Approximate values from a learned model for possibly hypothetical materials (not calculations)

[ML-r2SCAN+rVV10] bilayer YCl3 (remark: this method failed a lab check): work of separation = 0.149 J/m^2
[ML-r2SCAN+rVV10] stack of two AuCl monolayers (remark: this method failed a lab check): work of separation = 0.258 J/m^2
[ML-r2SCAN+rVV10] stack of two NaOF monolayers (remark: this method failed a lab check): work of separation = 0.338 J/m^2
[ML-r2SCAN+rVV10] stack of two TiNbS4 monolayers (remark: this method failed a lab check): work of separation = 0.349 J/m^2
[ML-r2SCAN+rVV10] stack of two Ta2BiS6 monolayers (remark: this method failed a lab check): work of separation = 0.318 J/m^2
[ML-r2SCAN+rVV10] stack of two LiV2Se4 monolayers (remark: this method failed a lab check): work of separation = 0.369 J/m^2
[ML-r2SCAN+rVV10] stack of two V2PdS6 monolayers (remark: this method failed a lab check): work of separation = 0.368 J/m^2
[ML-r2SCAN+rVV10] stack of two GeTeS monolayers (remark: this method failed a lab check): work of separation = 0.265 J/m^2
[ML-r2SCAN+rVV10] stack of two CaHCl monolayers (remark: this method failed a lab check): work of separation = 0.363 J/m^2
[ML-r2SCAN+rVV10] stack of two OsSeS monolayers (remark: this method failed a lab check): work of separation = 0.440 J/m^2
[ML-r2SCAN+rVV10] stack of two NbTe4I monolayers (remark: this method failed a lab check): work of separation = 0.284 J/m^2
[ML-r2SCAN+rVV10] bilayer WLi2P4 (remark: this method failed a lab check): work of separation = 0.332 J/m^2
[ML-r2SCAN+rVV10] stack of two WSe2 monolayers (remark: this method failed a lab check): work of separation = 0.350 J/m^2
[ML-r2SCAN+rVV10] stack of two CoTe2 monolayers (remark: this method failed a lab check): work of separation = 0.786 J/m^2
[ML-r2SCAN+rVV10] stack of two WF4 monolayers (remark: this method failed a lab check): work of separation = 0.354 J/m^2
[ML-r2SCAN+rVV10] stack of two Ta2CS2 monolayers (remark: this method failed a lab check): work of separation = 0.385 J/m^2
[ML-r2SCAN+rVV10] stack of two Nb2PdSe6 monolayers (remark: this method failed a lab check): work of separation = 0.355 J/m^2
[ML-r2SCAN+rVV10] bilayer BiTe2O5(OH) (remark: this method failed a lab check): work of separation = 0.411 J/m^2
[ML-r2SCAN+rVV10] stack of two GaSnSe monolayers (remark: this method failed a lab check): work of separation = 0.258 J/m^2
[ML-r2SCAN+rVV10] bilayer NbSi (remark: this method failed a lab check): work of separation = 0.402 J/m^2
[ML-r2SCAN+rVV10] stack of two YSe2 monolayers (remark: this method failed a lab check): work of separation = 0.349 J/m^2
[ML-r2SCAN+rVV10] stack of two Cu2Se3O10 monolayers (remark: this method failed a lab check): work of separation = 0.394 J/m^2
[ML-r2SCAN+rVV10] stack of two FeI2 monolayers (remark: this method failed a lab check): work of separation = 0.216 J/m^2
[ML-r2SCAN+rVV10] stack of two CrCuP2Se6 monolayers (remark: this method failed a lab check): work of separation = 0.274 J/m^2